Machine-learning estimates, not calculations

| formula | method | remark | work of separation W_sep [J/m2] |
|---|---|---|---|
| HoHg(111)/hexagonal CdSe(0001)A stack | estimated r2SCAN+rVV10 | this method failed a lab check: work of separation | 2.13 |
| AgLaOS(001)/Cs2Se3(010) stack | estimated r2SCAN+rVV10 | - | 0.91 |
| PrMg2(110)/NdMg2(110) stack | estimated r2SCAN+rVV10 | - | 2.2 |
| Tl(0001)/PtGe2(110) stack | estimated r2SCAN+rVV10 | - | 1.05 |
| Pm-3m YPd3(100) on Pm-3m LaZn(100) | estimated r2SCAN+rVV10 | - | 3.53 |
| Ni3S2(01-12)/monoclinic Ga2O3(100) stack | estimated r2SCAN+rVV10 | this method failed a lab check: work of separation | 0.92 |
| Ag(001) on Ga2O3(0001) (corundum structure) | estimated r2SCAN+rVV10 | this method failed a lab check: a work of adhesion's change between two substrates | 1.06 |
| I4/mcm CuAl2(211) on Pm-3m Sc3InN(110) | estimated r2SCAN+rVV10 | - | 2.25 |
| SrPd5(0001)/Pb(100) stack | estimated r2SCAN+rVV10 | - | 2.63 |
| RbDyS2(10-11)/AgGaS2(110) stack | estimated r2SCAN+rVV10 | - | 0.57 |
| Rh(100)/cubic ZnS(100) stack | estimated r2SCAN+rVV10 | this method failed a lab check: work of separation | 2.81 |
| Im-3m Li(111) on P-3m1 BaMg2Sb2(0001) | estimated r2SCAN+rVV10 | this method failed a lab check: work of separation | 1.24 |
| MnPd(110)/Cu(100) stack | estimated r2SCAN+rVV10 | - | 3.02 |
| YCu5(11-21)/WSi2(101) stack | estimated r2SCAN+rVV10 | - | 3.25 |
| TaNi2(110)/BaS(100) stack | estimated r2SCAN+rVV10 | this method failed a lab check: work of separation | 1.09 |
| Pm-3m Ni3Ge(100) on I4/mmm Y2BiO2(001) | estimated r2SCAN+rVV10 | - | 3.27 |
| Ca(001) coating on Y2SiO5(001) | estimated r2SCAN+rVV10 | this method failed a lab check: a work of adhesion's change between two substrates | 1.26 |
| TbZn(110)/PdCu3(110) stack | estimated r2SCAN+rVV10 | - | 3.5 |
| SrP(10-10)/NaLuS2(10-14) stack | estimated r2SCAN+rVV10 | - | 1.1 |
| MgPd(110)/Pd3S(001) stack | estimated r2SCAN+rVV10 | - | 2.39 |
| CoSn(20-21)/Pt3Si(110) stack | estimated r2SCAN+rVV10 | - | 3.03 |
| Fm-3m CaO(100) on P42/mnm ZnSb2O6(100) | estimated r2SCAN+rVV10 | - | 0.72 |
| Zn(0001) on LaInO3(001) (orthorhombic perovskite structure) | estimated r2SCAN+rVV10 | this method failed a lab check: a work of adhesion's change between two substrates | 0.93 |
| Ta2N(10-10)/Rb2S(111) stack | estimated r2SCAN+rVV10 | this method failed a lab check: work of separation | 0.85 |
| Ti2InN(0001)/CuSe2(101) stack | estimated r2SCAN+rVV10 | - | 4.42 |
| CuAu(101)/TmNiSb(100) stack | estimated r2SCAN+rVV10 | this method failed a lab check: work of separation | 2.29 |
| Fm-3m TiN(100) on P21 Te2O5(100) | estimated r2SCAN+rVV10 | this method failed a lab check: work of separation | 2.66 |
| Fddd TiGe2(010) on P63/mmc NiSb(0001) | estimated r2SCAN+rVV10 | - | 2.7 |
| Pm-3m BaMoO3(100) on Cmcm V2B3(010) | estimated r2SCAN+rVV10 | - | 3.88 |
| TiRe(100)/CaMg2As2(0001) stack | estimated r2SCAN+rVV10 | this method failed a lab check: work of separation | 1.98 |
| Sc(0001) coating on Mo2N(001) | estimated r2SCAN+rVV10 | this method has passed no lab check, and failed one on pairs that react | 3.82 |
| NaI(110)/RbNdSe2(10-14) stack | estimated r2SCAN+rVV10 | - | 0.38 |